| Formula | Functional | Remark | Unrelaxed work of separation [J/m2] |
|---|---|---|---|
| Y3Ba in contact with a-HfO2 | ML-DFT-r2SCAN | a learned potential made the glass | 3.15 |
| crystalline Zr3TaC4 in contact with a-HfO2 | ML-DFT-r2SCAN | a learned potential made the glass | 1.77 |
| crystalline W3Bi in contact with a-HfO2, with 4.5 O/nm² at the interface | ML-DFT-r2SCAN | a learned potential made the glass | 2.01 |
| CaV in contact with a-HfO2 | ML-DFT-r2SCAN | a learned potential made the glass | 2.95 |